Compound & Space group & Theory & Energy of formation [eV/atom] \\
\hline
Bi$_5$Sn$_3$La$_2$ & Cmmm & ML-r2SCAN & -0.41 \\